Machine-learning estimates, not calculations

We ran estimated HSE06 on Sb on the B sublattice paired with Ba occupying one B site at nearest-neighbour distance in bulk hexagonal BN (remark: shallow levels aren't counted) and found that its transition level above valence band (+3/+2) is 0.34 eV.